ML-GW (G0W0@r2SCAN) gives Au2O3 in Pbcn, no. 60 an estimated least direct gap with spin-orbit coupling of 2.2 eV.
ML-r²SCAN predicts that CsRb3Ra2Pa4O14 in I4/mmm has an estimated least direct gap with spin-orbit coupling of 3.0 eV.